Surrogate-model predictions

crystal & theory & remark & work of separation [J/m²] \\
\hline
TiO$_{2}$(112) (I4$_{1}$/amd) with a SrPd$_{2}$(100) overlayer & ML-r2SCAN+rVV10 & this method failed a lab check: work of separation & 1.46 \\
TbAs(100) with a Pt(110) overlayer & ML-r2SCAN+rVV10 & - & 3.32 \\
V$_{3}$Ge(110) with a CuAl(001) overlayer & ML-r2SCAN+rVV10 & - & 4.33 \\
YPtSb(100) with a LaCd(111) overlayer & ML-r2SCAN+rVV10 & this method failed a lab check: work of separation & 2.03 \\